Estimates for ideal, clean interfaces

ML-estimated r²SCAN+rVV10 gives AgMg(110) on corundum-type Al2O3(11−20) (remark: this method failed a lab check: a work of adhesion's change between two substrates) a work of separation of 1.08 J/m².
ML-estimated r²SCAN+rVV10 gives Pm-3m NbIr3(100) on P63/mmc Zr(0001) a work of separation of 6.27 J/m².
ML-estimated r²SCAN+rVV10 predicts that Cr(110) on Mo-ended Mo2B(001) (CuAl2 structure) (remark: this method has passed no lab check, and failed one on pairs that react) has a work of separation of 4.99 J/m².
ML-estimated r²SCAN+rVV10 predicts that ZrB12(100) [Fm-3m]/NbSb2(20-1) [C2/m] has a work of separation of 1.86 J/m².